Machine-learning estimates for real and hypothetical materials

Q: What does ML-r²SCAN+rVV10 give for the GdNiSi3(111) surface (#65)?
A: The electron work function is 3.96 eV.

Task: estimate the ML-r2SCAN result for the (110) surface of LaCo (Pm-3m).
Answer: OH adsorption energy (r2SCAN) -1.97 eV

Q: What does ML-r²SCAN+rVV10 give for the InSe bilayer (space group No. 194) (remark: this method failed a lab check)?
A: The reversible work of separation per unit interface area is 0.240 J m-2.

Q: What does ML-r2SCAN give for TaV5W6 (#71)?
A: The unscreened plasma frequency is 6.98 eV.

Task: estimate the ML-HSE06+SOC result for an InP0.6875As0.3125/Zn0.375Cd0.25Mg0.375Se0.875Te0.125 heterostructure, (001) orientation, at the in-plane lattice constant of GaAs (remark: this method failed a lab check).
Answer: conduction band offset of Zn0.375Cd0.25Mg0.375Se0.875Te0.125 with respect to InAs0.3125P0.6875 0.40 eV

Task: estimate the ML-r2SCAN result for ZnO(000-1) covered by CoAl.
Answer: interfacial energy σ -1.93 J m-2

Q: What does ML-r2SCAN give for Pd2PtGe2 (C2/m)?
A: The ΔE_f is -0.44 eV/atom.

Task: estimate the ML-r²SCAN+rVV10 result for double-layer Mo6AgS6 (remark: this method failed a lab check).
Answer: reversible work of separation per unit interface area 0.379 J m-2

Task: estimate the ML-r2SCAN result for the BaLaNb2Pd4Si2(112) surface (#123).
Answer: surface formation energy 1.20 J m-2

Q: What does ML-r²SCAN+rVV10 give for the (100) surface of RaCd2O3 (Pmmn)?
A: The valence band maximum below the vacuum level is 4.34 eV.

Task: estimate the ML-r²SCAN+rVV10 result for monolayer PtTe2 on NbS2.
Answer: unrelaxed work of adhesion 0.40 J m-2

Q: What does ML-r²SCAN+rVV10 give for R-3m Bi(01-12) on C2/m Lu2Si2O7(110) (remark: this method failed a lab check)?
A: The work of separation (WoS) is 0.40 J m-2.

Task: estimate the ML-r²SCAN+rVV10 result for double-layer YTe3 (remark: this method failed a lab check).
Answer: reversible work of separation per unit interface area 0.380 J m-2

Task: estimate the ML-r²SCAN+rVV10 with HSE06 band edges result for a vacant fluorine site (VF) in C8H12F2O4 (#14) (remark: further charges may be stable).
Answer: (1+/0) defect level above the top of the valence band 2.00 eV

Q: What does ML-r²SCAN with HSE06's shift give for 35.1Al2O3–64.9ZnO glass (mol%) (remark: a learned potential made the glass; this method failed a lab check)?
A: The estimated Tauc-plot optical bandgap is 3.59 eV.

Q: What does ML-r2SCAN give for As9B3Cr12Ir4 (#38)?
A: The estimated energy gap is 0.00 eV.